Estimates, from a fitted model

# ML-estimated incompressibility [GPa]; ML-estimated shear modulus [GPa]; ML-estimated Debye temperature θ_D [K]; ML-estimated mean atomic volume [Å³ per atom]; ML-estimated energy of formation [eV/atom]
Mn₄EuCsAs₄, 32.5 22.4 215 24.2 -0.68
Tm4Si2Se3O7, 117 57 350 14.83 -3.12
Cs5MnPb4I10Br5, 14.3 7.3 111 42.1 -1.22
Bi₆CaO₁₀, 59 30.3 245 16.26 -1.50
Ca₀.₁₉La₀.₈₁Ti₀.₆Fe₀.₄O₃, 159 70 477 12.33 -3.29
NiHo₂C, 95 41.3 274 18.46 -0.50
Zn₂Mn₅Eu₃Te₁₃, 40.0 17.4 172 28.8 -0.83
HfPtBa₂O₆ (No. 225), 172 91 416 13.79 -2.77
Fe₂Ge, 155 50 362 12.34 -0.08
CuVSe₂, 75 32.8 236 18.03 -0.65
Sr6FeGeB6O18, 97 46.3 476 11.94 -2.91
HoC3N4, 67 32.2 377 13.47 -0.35
SrGeN₂, 115 50.0 402 14.65 -0.79
YV₂KSiO₉, 63 34.6 424 14.45 -2.89
Mn₂Ru₂MgH₂O₁₀, 143 68 522 9.81 -1.63
F2, 4.01 3.52 157 15.15 -0.22